Surrogate-model predictions for real and hypothetical materials (not calculations)

| crystal | symmetry | functional | cohesive energy [eV/atom] |
|---|---|---|---|
| Ba3Mg12Al16Sn3Pd3 | C2/m, no. 12 | ML-r2SCAN meta-GGA | 3.16 |
| C2H8N2 | P21/c, no. 14 | ML-r²SCAN+rVV10 | 3.84 |
| TmMg5 | P6/mmm | ML-r2SCAN meta-GGA | 2.16 |
| YNiRhB2C | I-4m2, no. 119 | ML-r2SCAN meta-GGA | 6.32 |
| CaY3Te3O2 | R3m, no. 160 | ML-r²SCAN+rVV10 | 5.62 |
| Sc4CBr2S | P2/m, no. 10 | ML-r2SCAN meta-GGA | 5.18 |
| Tm6Ni2Sn | Immm, no. 71 | ML-r2SCAN meta-GGA | 4.70 |
| K2NiTe | R3m, no. 160 | ML-r²SCAN+rVV10 | 2.75 |
| K2CoTe2F | P-3m1 | ML-r2SCAN meta-GGA | 3.24 |
| V3MoCu4 | Pmmm, no. 47 | ML-r2SCAN meta-GGA | 4.34 |
| Ti5NiSn8Pt | C2/m | ML-r2SCAN meta-GGA | 4.24 |
| Zr2Ta5Mn4NbSe8 | C2/m, no. 12 | ML-r²SCAN+rVV10 | 5.60 |